Estimates only: a machine-learned model predicted what each named method would give, and no value below is a calculation or measurement. Some random noise has been added.

For a system consisting of Co(0001) on CaF2(111) (fluorite structure) with Si at 1/3 monolayer coverage trapped beneath the film (remark: not checked against measurements), the estimated r2SCAN relaxed film-substrate work of separation is 0.4 J/m².
The relaxed adhesion energy (work per area to split the interface, minimized over which surface keeps the impurity) for Pt(001) on PtCoO2(11-20) (delafossite structure) with 12.7 atoms of Cl per square nanometre trapped beneath the film (remark: this method has passed no lab check, and failed one on pairs that react), according to estimated r2SCAN+rVV10, is about 2.1 J/m².
When Nb(110) deposited over 3.2e14 atoms/cm² of Mn on La2O3(0001) (A-type sesquioxide structure) (remark: not checked against measurements) is treated with estimated r2SCAN, the impurity-modified work of separation is about 1.8 J/m².
The predicted interfacial work of separation for an overlayer of W(110) on Al2SiO5(001) (andalusite structure) with H at an areal density of 9.8 nm^-2 at the buried interface (remark: this method failed a lab check: a work of adhesion's change between two substrates), using estimated r2SCAN+rVV10, is 1.26 J/m2.
Property: segregation energy (negative when the best interface site is more stable than a site inside the semiconductor); system: Mo at an interstitial site at the interface of Ge(111) with an overlayer of Ca5Si3 (remark: an idealized interface); estimated r2SCAN value: about -1.1 eV.
The value we adopt for the estimated r2SCAN bulk-to-interface segregation energy of the H interstitial where Sb (arsenic type) meets Si(110) (remark: an idealized interface) is -0.77 eV.
With estimated HSE06, the defect-defect binding energy for a defect pair in monolayer WS2 with one F atom adsorbed on the sheet next to a single Zr atom replacing W (remark: all defects neutral) is 1.6 eV.
Our estimated HSE06 estimate of the interstitial trapping energy (energy before capture minus energy after, neutral charge states throughout) for silicon containing interstitial Mo attached to the Al4V cluster is 2.1 eV.
The estimated HSE06 value of the pair binding energy (neutral charge states, negative if unbound) for the nearest-neighbour pair of a single Cl interstitial and Si substituting for Se in ZnSe (F-43m) is 2.36 eV.
The estimated r2SCAN prediction for the interfacial segregation energy of the H_i defect in the interfacial region of Na/Si(001) (remark: an idealized interface) is -1.66 eV.
For the bulk-to-interface segregation energy for S at a site normally held by Ge sitting between the ZrGe (FeB type) film and the Ge(001) surface (remark: an idealized interface), the estimated r2SCAN value is -3.36 eV.
Property: defect-pair binding energy (all species neutral, positive for attraction); system: a pair of adjacent defects in wurtzite AlN comprising Fe occupying one Al site and the O-on-N substitution; estimated HSE06 value: 1.27 eV.
Next is the Pb(001)/NiSi(011) (MnP structure) junction incorporating 4.5 atoms/nm² of C (remark: not checked against measurements), where estimated r2SCAN puts the impurity-modified work of separation at 0.9 J/m2.
